Estimates for ideal, clean interfaces

{"compound": "P6222 NbGe2(0001) on P63/mmc Sm(0001)", "method": "estimated r²SCAN+rVV10", "work of separation [J/m²]": 2.96}
{"compound": "film of Ar(100) on triclinic HfZrO₄(101) [baddeleyite (-101)]", "method": "estimated r²SCAN+rVV10", "work of separation [J/m²]": 0.19}
{"compound": "film of Ti₃SiC₂(0001) on WTe₂(001)", "method": "estimated r²SCAN+rVV10", "work of separation [J/m²]": 2.16}
{"compound": "film of Pd₃Te₂(010) on FePt(001)", "method": "estimated r²SCAN+rVV10", "work of separation [J/m²]": 3.48}
{"compound": "P6/mmm HfB2(11-20) on I4/mmm Ca2ZnN2(001)", "method": "estimated r²SCAN+rVV10", "remark": "this method failed a lab check: work of separation", "work of separation [J/m²]": 2.41}
{"compound": "V(110) on GeO2(100) (rutile structure)", "method": "estimated r²SCAN+rVV10", "remark": "this method failed a lab check: a work of adhesion's change between two substrates", "work of separation [J/m²]": 4.97}
{"compound": "film of CsICl₂(112̄0) on Li₃P(101̄0)", "method": "estimated r²SCAN+rVV10", "work of separation [J/m²]": 0.75}
{"compound": "Cmcm FeAl6(001) on Fm-3m NiSi2(111)", "method": "estimated r²SCAN+rVV10", "work of separation [J/m²]": 2.63}
{"compound": "La(111) on top of B-terminated TaB₂(0001)", "method": "estimated r²SCAN+rVV10", "remark": "this method has passed no lab check, and failed one on pairs that react", "work of separation [J/m²]": 3.77}
{"compound": "film of HfMo₂(110) on α-W(110)", "method": "estimated r²SCAN+rVV10", "work of separation [J/m²]": 5.39}
{"compound": "film of ScAl₃(100) on ZrSiO₄(110)", "method": "estimated r²SCAN+rVV10", "remark": "this method failed a lab check: work of separation", "work of separation [J/m²]": 1.3}
{"compound": "film of FeRh(111) on LaNi₂(100)", "method": "estimated r²SCAN+rVV10", "work of separation [J/m²]": 3.38}
{"compound": "film of Bi₂Ru₂O₇(100) on LaSb(100)", "method": "estimated r²SCAN+rVV10", "work of separation [J/m²]": 1.7}
{"compound": "Pm-3m LuPd(110) on Pnma Ni2Si(101)", "method": "estimated r²SCAN+rVV10", "work of separation [J/m²]": 3.36}
{"compound": "film of PtAs₂(100) on SrHfO₃(010)", "method": "estimated r²SCAN+rVV10", "work of separation [J/m²]": 0.98}
{"compound": "film of CoSi(100) on MgPd(100)", "method": "estimated r²SCAN+rVV10", "work of separation [J/m²]": 3.47}